Estimated by a model fitted to DFT

We ran ML-HSE06 on the S–Zr complex (S_O–Zr_Zn) in zincite (zinc(II) oxide) and found that its binding energy (positive if they attract) (between neutral defects) is -0.23 eV. When the S–Ta complex (S_O–Ta_Zr) in ordered Hf0.5Zr0.5O2 [Pc] (alloy with ordered site occupancy) is calculated with surrogate HSE06, the binding energy (positive if they attract) (S_O(-1) + Ta_Zr(-4) → S_O–Ta_Zr(-5)) is 0.76 eV. When the F–Ga complex (F_S–Ga_Mo) in molybdenite (molybdenum disulphide) [P63/mmc] is calculated with surrogate HSE06 (remark: shallow levels aren't counted), the transition level above valence band (-1/-2) is 0.5 eV. We ran surrogate r²SCAN on Ge diffusing interstitially in corundum aluminum oxide [R-3c] (2- charge state) and found that its migration barrier is 1.7 eV.